Output of a DFT surrogate (not first-principles results)

With ML-r2SCAN+rVV10 with HSE06 band edges, we obtain for P-3m1 TiTe2(0001) on F-43m GaSb(110) (remark: this method failed a lab check) an electron barrier height of 0.73 eV.
Calculations on a film of TaAs(001) on CuBS$_2$(110) with ML-r2SCAN+rVV10 with HSE06 band edges (remark: this method failed a lab check) yield an electron barrier height of 1.41 eV.
Calculations on a film of PtGe(101) on CaMg$_2$Bi$_2$(0001) with ML-r2SCAN+rVV10 with HSE06 band edges (remark: this method failed a lab check) yield an electron barrier height of 0.76 eV.
With ML-r2SCAN+rVV10 with HSE06 band edges, we obtain for a film of MoSi$_2$(001) on ScTaO$_4$(010) (remark: this method failed a lab check) an electron barrier height of 0.99 eV.